amorphous Ga46Bi35S19; ML-r2SCAN meta-GGA (remark: a learned potential made the glass); low-frequency dielectric constant: 25